Machine-learning estimates, not calculations

1. TmTl (111) (Pm-3m) on a BeAl2O4 (100) (Pnma) substrate: ML-estimated r2SCAN+rVV10 (remark: this method failed a lab check: work of separation) ideal work of separation 2.5 J/m²
2. Y3TaO7 (100) (C222_1) on an IrAs3 (110) (Im-3) substrate: ML-estimated r2SCAN+rVV10 ideal work of separation 0.96 J/m²
3. Pb (111) in contact with HfO2 (001) (baddeleyite type): ML-estimated r2SCAN+rVV10 (remark: this method failed a lab check: a work of adhesion's change between two substrates) ideal work of separation 0.53 J/m²
4. KPrS2 (0001) (R-3m) on a CdSe (0001)A (P6_3mc) substrate: ML-estimated r2SCAN+rVV10 ideal work of separation 0.36 J/m²
5. Fm-3m RbI(110) on R-3m Sb2Te3(0001): ML-estimated r2SCAN+rVV10 ideal work of separation 0.2 J/m²
6. TbZn (110) (Pm-3m) on a Ta5N6 (0001) (P6_3/mcm) substrate: ML-estimated r2SCAN+rVV10 ideal work of separation 2.92 J/m²
7. VTc (111) (Pm-3m) on a MoSe2 (0001) (P6_3/mmc) substrate: ML-estimated r2SCAN+rVV10 (remark: this method failed a lab check: work of separation) ideal work of separation 1.44 J/m²
8. YbPd (110) (Pm-3m) on a CaMg2Sb2 (10-11) (P-3m1) substrate: ML-estimated r2SCAN+rVV10 (remark: this method failed a lab check: work of separation) ideal work of separation 1.1 J/m²